To the reader: each result here is what a machine-learned model estimates the named functional would give, not a calculation or measurement. Some random noise has been added.

The ML-estimated r2SCAN+rVV10 prediction for the separation energy per unit area (after relaxation, impurity kept on the side that minimizes the energy) of a film of Bi (0001) on TaN-terminated TaN (10-11) (tungsten carbide type) with 3.0e14 atoms/cm² of B at the interface (remark: this method has passed no lab check, and failed one on pairs that react) is 1.07 J/m2.
The ML-estimated r2SCAN+rVV10 functional places the relaxed adhesion energy (work per area to split the interface, minimized over which surface keeps the impurity) for CrB-type VB (111) coated with Pd (111), with 2.9 atoms/nm² of S at the boundary (remark: this method has passed no lab check, and failed one on pairs that react) at 2.9 J/m2.
As for a defect pair of a vacant oxygen site and aluminum-site barium in rhombohedral perovskite LaAlO3, the complex binding energy (neutral pair from neutral constituents, energy cost of separating the pair) with ML-estimated HSE comes out at 6.4 eV.
For a film of Bi (0001) on molybdenum disilicide-type MoSi2 (110) with 4.9 atoms of Cl per square nanometre at the interface (remark: not checked against measurements), the ML-estimated r²SCAN relaxed separation energy per unit area is 0.1 J/m2.
Modelling N_i-As_N in h-BN (P6_3/mmc) with ML-estimated HSE, one finds that the binding energy for neutral defects (> 0 is attractive) is 2.9 eV.
Here the Eb (neutral pair from neutral constituents, > 0 is attractive) for Na on C's site next to interstitial Ti in C (Fd-3m) is given by ML-estimated HSE as 8.5 eV.
For a system consisting of Au (111) on C40-type NbSi2 (11-21) with 5.2e14 atoms/cm² of H between them (remark: this method has passed no lab check, and failed one on pairs that react), the ML-estimated r2SCAN+rVV10 relaxed separation work (lower of the values for leaving the impurity on the film or on the substrate) is 2.0 J/m2.
If you need the E_bind (> 0 is attractive) for neutral pair from neutral constituents for Br on O's site next to interstitial Fe in ZrSiO4 (I41/amd), ML-estimated HSE gives -0.79 eV.
For the binding energy Eb for neutral pair from neutral constituents (energy released on pairing) for Y on Si's site next to interstitial Ta in zinc-blende SiGe (F-43m, an ordered alloy), the ML-estimated HSE value is 2.2 eV.
Our ML-estimated HSE estimate of the binding energy of the complex (neutral defects, positive means attraction) for Cd on a lattice site complexed with interstitial vanadium in Si (silicon) is 2.16 eV.
What does ML-estimated HSE give for the association energy (neutral pair from neutral constituents, > 0 is attractive) of a pair made of the vanadium interstitial and a substitutional yttrium impurity at the germanium site in zincblende SiGe (chemically ordered alloy)? 1.95 eV.
The value we adopt for the ML-estimated HSE binding energy (positive if they attract) (between neutral defects) of the C_O-Zr_i associate in monoclinic ZrO2 (P2_1/c) is 5.44 eV.
This section concerns an interface holding 3.7e14 S atoms per square centimetre between W (110) and TaN (110) (rock salt type) (remark: not checked against measurements), whose interfacial work of separation in ML-estimated r²SCAN is 1.7 J/m2.
ML-estimated r²SCAN | an interstitial Ru atom placed at the Mo3Si (A15)-on-Si (110) interface (remark: an idealized interface) | interface segregation energy | -2.8 eV
